Approximate values: calculated results with some random noise added.

Next is Sn(100) on a fluorite-type NiSi<sub>2</sub>(111) substrate, where approximate r2SCAN+rVV10 puts the work of separation at about 1.0 J m⁻².
We consider migration of the Mg interstitial in GeO<sub>2</sub> (P3<sub>1</sub>21, No. 152, α-quartz, 2+ charge state), for which the approximate HSE migration barrier E<sub>m</sub> in the [0 0 1] direction is 0.49 eV.
With approximate r2SCAN+rVV10 with HSE06 band edges, the Schottky barrier height for electrons for MgO(100) (Fm-3m) covered by MnAs(10-10) (P6<sub>3</sub>/mmc) (remark: this method failed a lab check: a barrier's change between two metals on one substrate) is 4.78 eV.
The approximate r2SCAN with HSE06 band edges value of the Schottky barrier height for holes for Ta<sub>2</sub>Se on top of ZnSe(001) (remark: this method failed its lab check) is 0.3 eV.
